Estimates for ideal, clean interfaces

cubic ThP(100) on a cubic ThRh3(111) substrate by estimated r2SCAN+rVV10 -> work of separation 2.86 J/m²
cubic Cu(110) on a tetragonal Co2B(211) substrate by estimated r2SCAN+rVV10 -> work of separation 3.48 J/m²
cubic SrTiO3(100) on a tetragonal SmSF(001) substrate by estimated r2SCAN+rVV10 -> work of separation 1.02 J/m²
interface between Al3Sc(111) and rock salt-structured TiC(110) by estimated r2SCAN+rVV10 (remark: this method has passed no lab check, and failed one on pairs that react) -> work of separation 4.02 J/m²
P6/mmm ZrB2(0001) on R-3m AgInO2(11-20) by estimated r2SCAN+rVV10 (remark: this method failed a lab check: work of separation) -> work of separation 4.09 J/m²
cubic MgPd(110) on a tetragonal AgAlTe2(101) substrate by estimated r2SCAN+rVV10 (remark: this method failed a lab check: work of separation) -> work of separation 1.21 J/m²
tetragonal ZrS(001) on a tetragonal OsAl2(001) substrate by estimated r2SCAN+rVV10 (remark: this method failed a lab check: work of separation) -> work of separation 1.06 J/m²
P4/nmm ThOS(001) on Pm-3m TlCl(100) by estimated r2SCAN+rVV10 -> work of separation 0.26 J/m²
cubic VRh3(110) on a cubic TbAs(100) substrate by estimated r2SCAN+rVV10 -> work of separation 2.93 J/m²
cubic Pd(100) on a cubic Mo(100) substrate by estimated r2SCAN+rVV10 -> work of separation 4.87 J/m²
hexagonal Zn(0001) on a hexagonal LiO(0001) substrate by estimated r2SCAN+rVV10 (remark: this method failed a lab check: work of separation) -> work of separation 0.96 J/m²
P6/mmm LaCu2(10-10) on Pnma YCuS2(001) by estimated r2SCAN+rVV10 (remark: this method failed a lab check: work of separation) -> work of separation 1.32 J/m²
orthorhombic TiSi(001) on a trigonal CaMg2As2(0001) substrate by estimated r2SCAN+rVV10 (remark: this method failed a lab check: work of separation) -> work of separation 1.26 J/m²
hexagonal Er(10-10) on a hexagonal Ru2B3(10-11) substrate by estimated r2SCAN+rVV10 -> work of separation 4.25 J/m²
hexagonal WC(11-20) on a cubic LaZn(110) substrate by estimated r2SCAN+rVV10 -> work of separation 3.17 J/m²
hexagonal MoN(10-10) on a cubic Fe3Si(100) substrate by estimated r2SCAN+rVV10 -> work of separation 4.64 J/m²
cubic Pt(110) on a cubic BN(110) substrate by estimated r2SCAN+rVV10 (remark: this method failed a lab check: work of separation) -> work of separation 1.98 J/m²
interface between Sr(111) and V-terminated A15-structured V3Si(001) by estimated r2SCAN+rVV10 (remark: this method has passed no lab check, and failed one on pairs that react) -> work of separation 1.62 J/m²
Cmc21 Sr2Nb2O7(010) on Pnma SrH2(100) by estimated r2SCAN+rVV10 -> work of separation 0.81 J/m²
tetragonal Mo2N(101) on a TaN(11-20) (P-62m) substrate by estimated r2SCAN+rVV10 -> work of separation 3.75 J/m²
tetragonal SrO2(001) on a cubic Cu3NbS4(100) substrate by estimated r2SCAN+rVV10 -> work of separation 0.6 J/m²
cubic Cu3Au(111) on a trigonal PtTe2(0001) substrate by estimated r2SCAN+rVV10 -> work of separation 1.29 J/m²
cubic Cu3Au(100) on a monoclinic MoTe2(001) substrate by estimated r2SCAN+rVV10 -> work of separation 1.35 J/m²
cubic KMgF3(110) on a cubic PtP2(100) substrate by estimated r2SCAN+rVV10 -> work of separation 0.55 J/m²
hexagonal ThIr5(0001) on a cubic CsH(100) substrate by estimated r2SCAN+rVV10 (remark: this method failed a lab check: work of separation) -> work of separation 1.88 J/m²
orthorhombic SrSn(001) on a rhombohedral PtCoO2(0001) substrate by estimated r2SCAN+rVV10 -> work of separation 3.37 J/m²
Fd-3m Si(110) on P63/mmc SrAgP(10-10) by estimated r2SCAN+rVV10 -> work of separation 1.23 J/m²
tetragonal Co2B(211) on a rhombohedral NaInSe2(10-14) substrate by estimated r2SCAN+rVV10 (remark: this method failed a lab check: work of separation) -> work of separation 1.28 J/m²
orthorhombic NiSb2(010) on a hexagonal ScB2(11-20) substrate by estimated r2SCAN+rVV10 -> work of separation 2.05 J/m²
orthorhombic FeAs2(101) on a tetragonal Pb2ZrTiO6(110) [perovskite (100)] substrate by estimated r2SCAN+rVV10 -> work of separation 1.15 J/m²
cubic Bi2Ru2O7(111) on a cubic AcH2(111) substrate by estimated r2SCAN+rVV10 -> work of separation 3.79 J/m²
P63mc CdSe(11-20) on P63/m AcCl3(10-10) by estimated r2SCAN+rVV10 -> work of separation 0.27 J/m²